Estimated by a model fitted to DFT

Compound; Space group; Case; Method; Remark; Result
α-Al2O3; -; lithium atom occupying an aluminum site beside boron substituting for aluminum; estimated HSE06; shallow levels aren't counted; transition level below conduction band (+1/0) 7.27 eV
ZrSiO4; I41/amd; Cd on Si's site next to N on O's site; ML-estimated HSE06; shallow levels aren't counted; distance of the +1/0 level below the conduction band 4.27 eV
Hf0.5Zr0.5O2 in hafnia's polar orthorhombic form, with Hf and Zr in alternate (001) planes; -; Mg atom occupying a Zr site beside substitutional Li on the Zr sublattice; ML-predicted HSE06; shallow levels aren't counted; charge transition level (-3/-5) below the conduction band minimum 3.37 eV
wurtzite AlN; -; O_N-Cl_i pair; estimated HSE06; shallow levels aren't counted; CBM-referenced depth of ε(+1/0) 3.46 eV
monoclinic ZrO2; -; Ti on Zr's site next to W on Zr's site; estimated HSE06; shallow levels aren't counted; energy of the +3/+2 transition below the conduction band bottom 5.11 eV
4H-SiC; -; Re_Si-V_C pair; ML-predicted HSE06; shallow levels aren't counted; +3/+2 thermodynamic level below the CBM 2.96 eV
c-Si; -; O_Si-Pd_Si pair; ML-estimated HSE06; shallow levels aren't counted; energy of the 0/-1 transition below the conduction band bottom 0.24 eV